* Fe(110) deposited on CaMoO4(001): ML-r²SCAN+rVV10 with HSE06 band edges ΦBn 0.69 eV
* SrCa4O5 (C2/m), N on O's site, in the growth that favours it most: ML-r²SCAN with HSE06 band edges (remark: further charges may be stable) formation energy with the Fermi level at midgap 1.01 eV
* Hf2Nb5C5 (P-1, No. 2), neutral Hf vacancy defect, μ_Hf at the Hf-rich limit: ML-r²SCAN energy of formation 5.61 eV
* C16H18CuO10 (P-1, No. 2): ML-r²SCAN+rVV10 me* 17.4 m_e
* Fe4Co4B (I4/mmm, No. 139): ML-r²SCAN rigidity modulus 72 GPa
* amorphous Si0.36Y0.34Ta0.3O1.98: ML-r²SCAN (remark: a learned potential made the glass) formation energy -3.22 eV per atom
* Au5InSi (P4/mmm, No. 123): ML-r²SCAN formation enthalpy -0.07 eV per atom
* fluorite-type PtIn2(110)/orthorhombic InS(100): ML-r²SCAN+rVV10 with HSE06 band edges (remark: this method failed a lab check) ΦBn 0.08 eV
* Mg4Be3ZnSe8 (P1, No. 1): ML-r²SCAN and r²SCAN+rVV10 total (electronic + ionic) dielectric constant 7.6
* amorphous In41Zn33Te26 oxide: ML-r²SCAN+rVV10 (remark: a learned potential made the glass) formation energy -1.61 eV per atom
* amorphous Tb0.9Ta0.1O1.37N0.15 on GaN: ML-r²SCAN with hybrid band edges (remark: a learned potential made the glass; this method failed a lab check; 4f levels left out) electron tunneling barrier 1.40 eV
* YRh/4H-SiC(0001) metal-semiconductor junction: ML-r²SCAN with HSE06 band edges (remark: this method failed a lab check) ΦBn 1.33 eV